Surrogate-model predictions

surrogate r²SCAN+rVV10 predicts that R-3m Bi(01-12) on Pnna SnWO4(010) (remark: this method failed a lab check: work of separation) has a work of separation of 0.27 J/m^2.
surrogate r²SCAN+rVV10 gives Fd-3m ZrMo2(100) on P-1 HfZrO4(001) [baddeleyite (001)] (remark: this method failed a lab check: work of separation) a work of separation of 2.7 J/m^2.
surrogate r²SCAN+rVV10 predicts that Sn(100)/corundum-type Al2O3(01−12) (remark: this method failed a lab check: a work of adhesion's change between two substrates) has a work of separation of 0.52 J/m^2.
surrogate r²SCAN+rVV10 gives Cmcm YSi(111) on Pca21 Bi2MoO6(100) (remark: this method failed a lab check: work of separation) a work of separation of 1.61 J/m^2.